Neural-network predictions for real and hypothetical materials (not simulated directly)

[ML-DFT-r2SCAN] trigonal C1 Ga3 La3 Si6 Sr4 (No. 156): plasma energy = 2.2 eV
[ML-r2SCAN+rVV10] monolayer MoSe2 supported on IrTe2: unrelaxed W_sep = 0.3 J/m²
[ML-DFT-r2SCAN] ReO3 on CdS(0001): areal energy density of the interface = 0.1 J/m²
[an ML model of a dielectric-dependent hybrid + SOC] β-Al1.25In0.25Ga0.5O3/β-Al0.75Ga1.25O3 heterostructure (substrate: β-Al1.25Ga0.75O3(001)) (remark: this method failed a lab check): Ec(second layer) - Ec(first layer) = 0.1 eV
[ML-DFT-r2SCAN] orthorhombic Al3 Os1 P3 Ru2 (No. 38): bulk resistivity at room temperature = 62 μΩ cm
[ML-r2SCAN+rVV10] trigonal Cu1 Sc1 Si1 (No. 164): predicted band-gap energy = 0.0 eV
[ML-r2SCAN+D3] amorphous As39Sb61 (remark: a learned potential made the glass): predicted Eg excluding tail states = 1.1 eV
[ML-r2SCAN+rVV10] bilayer CrSe3 (remark: this method failed a lab check): work of separation = 0.37 J/m²
[ML-r2SCAN+rVV10 with HSE06 band edges] monoclinic S2 Te1 (No. 15), H_i center (remark: further charges may be stable): E(+1/0) - E_VBM = 1.0 eV
[ML-DFT-r2SCAN] largely disordered V3Pt on amorphous Al2O3 with 7 O/nm² between them (remark: a learned potential made the glass): rigid work of separation = 2.1 J/m²
[ML-DFT-r2SCAN] tetragonal Ag2 In1 Sr3 (No. 123): bulk modulus B0 = 31 GPa
[ML-r2SCAN+rVV10] a-TeGePbOx (Te:Ge:Pb = 50:31:19) (remark: a learned potential made the glass): elastic modulus = 43 GPa
[ML-r2SCAN+rVV10 with HSE06 band edges] NaCl-type TbN (100) deposited on orthorhombic ScAlN2 (010) [wurtzite (10-10)] (remark: 4f levels left out): Ev(film) - Ev(substrate) = 0.9 eV
[ML-DFT-r2SCAN] Mg3BeO4 (P4/mmm): average linear thermal expansion coefficient at 300 K = 11 ppm/°C
[ML-r2SCAN+rVV10 with HSE06 band edges] hexagonal Sc2O2S (0001) deposited on cubic ZrO2 (111): Ev(film) - Ev(substrate) = 1.4 eV
[ML-r2SCAN+rVV10] tetragonal S1 Sb1 Te3 (No. 129): predicted band-gap energy = 0.0 eV
[ML-r2SCAN+rVV10] tetragonal Ba2 O4 Ti1 (No. 139), (103) surface: IP = 5.0 eV
[ML-r2SCAN+rVV10 with HSE06 band edges] Ag (001)/PbF2 (110) interface: Schottky barrier height for electrons = 2.3 eV
[an ML model of a learned potential] amorphous Mg49Al42Si9 oxide: specific mass = 2.8 g/cm^3
[ML-DFT-HSE06] RbVOF3 (Pnma): predicted band-gap energy = 4.4 eV
[ML-DFT-r2SCAN] orthorhombic Ag1 Au3 Co3 Fe5 Y8 (No. 65): predicted band-gap energy = 0.0 eV
[ML-HSE06 with spin-orbit coupling where it matters, averaged at 300 K, over all directions] tetragonal Cs1 O1 Sb1 Sr2 (No. 123), carriers: both: avg. mh* at the HSE06 level = 0.27 mₑ
[ML-DFT-r2SCAN] orthorhombic Cd1 Cu1 O2 (No. 53): bulk modulus B0 = 141 GPa
[ML-r2SCAN with HSE06 band edges] rhombohedral Ca1 Mg1 S8 Sc4 (No. 160), F_S center (remark: further charges may be stable): E(+1/0) - E_VBM = 2.8 eV
[ML-DFT-r2SCAN] trigonal Ca1 Li1 S5 Sr2 Y1 (No. 149): hole effective mass = 1.0 mₑ
[ML-r2SCAN+rVV10] orthorhombic Br2 Cl1 I1 Li4 (No. 31): ΔHf = -1.7 eV/atom
[ML-DFT-r2SCAN] monoclinic Bi4 Dy4 S3 Se6 Te3 (No. 14): ε_inf = 12
[ML-r2SCAN+rVV10] bilayer Nb2CSe2 (remark: this method failed a lab check): work of separation = 0.39 J/m²
[ML-RPBE] ε-Fe3N, (10-10) surface: C adsorption energy (RPBE) = 1.7 eV
[ML-r2SCAN+rVV10] Fm-3m Pt(110) on F-43m InP(111)B (remark: this method failed a lab check): work of separation = 3.5 J/m²
[ML-DFT-r2SCAN] a-SiO2/a-HfO2 interface with Dy–In oxide interlayer (cation ratio 50:50) (remark: a learned potential made the glass; this method failed a lab check; the HfO2 is largely crystalline): change in threshold voltage = -0.25 V
[ML-DFT-HSE06] cubic Ca6 Nb1 O8 (No. 225), (111) surface, from the bulk band edges: IP = 3.7 eV